Estimates for ideal, clean interfaces

Ba$_3$SnO(110)/ScS(100)
functional: ML-r2SCAN+rVV10
work of separation: 0.4 J/m²

Pa-3 CuS2(100) on P4/mmm MnAl(001)
functional: ML-r2SCAN+rVV10
work of separation: 3.4 J/m²